ML-r2SCAN+rVV10 gives monoclinic WO₂(HPO₄)·H₂O (P2₁/m) an effective hole mass of 6 m_0.
ML-r²SCAN gives orthorhombic Na1 Nb2 O8 P1 (P2₁2₁2₁) an effective hole mass of 6 m_0.
ML-r²SCAN gives orthorhombic La1 O4 Sb1 Si1 Th1 (Pbcm) an effective hole mass of 0.5 m_0.
ML-r²SCAN predicts that hexagonal Ca13 Ir1 P15 (P6₃/mmc) has an effective hole mass of 1.2 m_0.
ML-r2SCAN+U gives monoclinic Ba1 Co1 F6 Li1 (P2₁/c) an effective hole mass of 30 m_0.
ML-r²SCAN gives orthorhombic C5 Mn1 N2 Si6 (Cmc2₁) an effective hole mass of 4 m_0.
ML-r2SCAN+rVV10 predicts that C12F16Br2N2Na2O7Se2 (C2) has an effective hole mass of 12 m_0.
ML-r2SCAN+U+rVV10 predicts that monoclinic Ag1 Cl5 V1 (C2/c) has an effective hole mass of 2.7 m_0.
ML-r2SCAN+U+rVV10 predicts that trigonal Ca1 Co1 F6 Mg1 (P3̄1c) has an effective hole mass of 35 m_0.
ML-r2SCAN+rVV10 gives triclinic Ba3 Cu3 La3 Lu4 S7 Se8 (P1̄) an effective hole mass of 1.2 m_0.
ML-r²SCAN gives rhombohedral C4 Ca3 O12 Sr1 (R32) an effective hole mass of 5 m_0.
ML-r²SCAN gives triclinic Ca3 F40 Ni1 Ti8 (P1) an effective hole mass of 42 m_0.
ML-r²SCAN predicts that rhombohedral Ac3 K4 La1 O8 (R3̄m) has an effective hole mass of 2.0 m_0.
ML-r2SCAN+rVV10 gives monoclinic I3 In1 Rb2 (P2₁) an effective hole mass of 2.7 m_0.
ML-r2SCAN+U predicts that FrCoAlF6 (Imma) has an effective hole mass of 30 m_0.
ML-r2SCAN+rVV10, averaged at 300 K gives orthorhombic Be2 Se3 Zn1 (Fdd2) an average effective mass of holes of 0.6 m_0.